Output of a DFT surrogate for real and hypothetical materials (not simulated directly):

rhombohedral NaBiSe2 (space group R-3, #148)
functional: ML-DFT (r2SCAN)
estimated Eg^dir: 1.69 eV

tetragonal Rb2RuF6 (space group I4/mmm, #139)
functional: ML-hybrid DFT (HSE06)
estimated Eg^dir: 2.53 eV

orthorhombic CdInAsS (space group Pmn2_1, #31)
functional: ML-DFT (r2SCAN)
estimated Eg^dir: 0.56 eV

monoclinic Bi2O2(TeO3) (space group C2/c, #15)
functional: ML-r²SCAN+rVV10
estimated Eg^dir: 2.73 eV

rhombohedral TaCN3 (space group R32, #155)
functional: ML-r²SCAN+rVV10
estimated Eg^dir: 1.88 eV

tetragonal AuTiF6 (space group I-4m2, #119)
functional: ML-DFT (r2SCAN)
estimated Eg^dir: 1.21 eV

hexagonal Sr5Nb3O12F (space group P6_3/m, #176)
functional: ML-DFT (r2SCAN)
estimated Eg^dir: 5.19 eV

S14H9F5N2O2 (space group P21)
functional: ML-r²SCAN+rVV10
estimated Eg^dir: 2.98 eV